# Approximate values from a learned model for real and hypothetical materials (not first-principles results)

[ML-r2SCAN meta-GGA] K2Al2Sb2O7 (P-3m1): r2SCAN band gap without spin-orbit coupling = 3.84 eV
[ML-r2SCAN meta-GGA] V2AuC (R-3m): interband contribution to ε_2 at 1.5 eV = 31.3